Approximate values from a learned model for materials that may not exist (not simulated directly).

## AgNi4 in Immm, no. 71
ML-r2SCAN results
plasmonic FOM (−Re ε/Im ε) at 633 nm: 0.79

## SnMg11Y in C2/m, no. 12
ML-r2SCAN results
plasmonic FOM (−Re ε/Im ε) at 633 nm: 0.92

## CuPtTi2 in P4/mmm, no. 123
ML-r2SCAN results
plasmonic FOM (−Re ε/Im ε) at 633 nm: 0.34

## Co9Y2Si in Immm, no. 71
ML-r2SCAN results
plasmonic FOM (−Re ε/Im ε) at 633 nm: 0.27

## Tl4AlRh3Ba2 in P-4m2, no. 115
ML-r2SCAN results
plasmonic FOM (−Re ε/Im ε) at 633 nm: 0.30

## Ni3Y in R-3m, no. 166
ML-r2SCAN results
plasmonic FOM (−Re ε/Im ε) at 633 nm: 0.29

## Sc2Rh5Mg in Pbam
ML-r2SCAN results
plasmonic FOM (−Re ε/Im ε) at 633 nm: 0.28

## Mo2V13 in P-1, no. 2
ML-r2SCAN results
plasmonic FOM (−Re ε/Im ε) at 633 nm: 0.02

## PdNi2Sr6 in Immm, no. 71
ML-r2SCAN results
plasmonic FOM (−Re ε/Im ε) at 633 nm: 0.32

## Ir2CuZr4 in R-3m, no. 166
ML-r2SCAN results
plasmonic FOM (−Re ε/Im ε) at 633 nm: 0.10

## Au4IrCoY2 in Amm2, no. 38
ML-r2SCAN results
plasmonic FOM (−Re ε/Im ε) at 633 nm: 0.05

## NiLa2Si2 in P6_3/mmc, no. 194
ML-r2SCAN results
plasmonic FOM (−Re ε/Im ε) at 633 nm: 0.01

## Ni6GaIn2 in Cmmm
ML-r2SCAN results
plasmonic FOM (−Re ε/Im ε) at 633 nm: 0.59

## Cu18Fe4La3Ge2 in F-43m, no. 216
ML-r2SCAN results
plasmonic FOM (−Re ε/Im ε) at 633 nm: 0.26

## Al4YHf2Ge3 in Cm, no. 8
ML-r2SCAN results
plasmonic FOM (−Re ε/Im ε) at 633 nm: 0.01

## Sc3Si2Ga4 in C2/m, no. 12
ML-r2SCAN results
plasmonic FOM (−Re ε/Im ε) at 633 nm: 0.02